Properties predicted by machine learning for real and hypothetical materials (not calculations)

Formula; Space group; Method; Shear modulus [GPa]
AgCu₂IrCl₈ (silver copper iridium chloride); P3m1; ML-r²SCAN; 9
Ca₂CrRhO₆ (calcium chromium rhodium oxide); Pmmn; ML-r2SCAN+U; 85